# Machine-learning estimates for known or invented materials

When a (010)-oriented surface of Sr2NiSn3 (space group #69) is calculated with ML-DFT-r2SCAN, the ΔE_N* (r2SCAN) is 0.24 eV.
When the (001) surface of LaNi3FeZn (space group P2/m) is calculated with an ML model of the study of adsorption in HSE06 (starting from r²SCAN's structures), the E_ads of OH (HSE06) is -1.52 eV.
When a (111)-oriented surface of NbTcAl (space group #129) is calculated with ML-RPBE, the H adsorption energy (RPBE) is -0.73 eV.
We ran an ML model of the study of adsorption in HSE06 (starting from r²SCAN's structures) on a (100)-oriented surface of K2PtAs (space group #63) and found that its HSE06 adsorption energy of H is 0.00 eV.
When the (301) surface of SrIr2Cu4 (space group I4/mmm) is calculated with ML-DFT-r2SCAN, the ΔE_Cl* (r2SCAN) is -2.24 eV.
When a (11-20)-oriented surface of AlSnPO6 (space group #149) is calculated with an ML model of the study of adsorption in HSE06+D4 (starting from r²SCAN's structures), the ΔE_ads of N (HSE06-D4) is 2.30 eV.
We ran an ML model of the study of adsorption in HSE06 (starting from r²SCAN's structures) on a (001)-oriented surface of ordered Na0.8Li0.2Cl (space group #12) and found that its E_ads of CO (HSE06) is -0.03 eV.
When a (111)-oriented surface of ordered Sr0.5Ca0.5Zn5 (space group #47) is calculated with ML-RPBE, the O adsorption energy (RPBE) is -0.83 eV.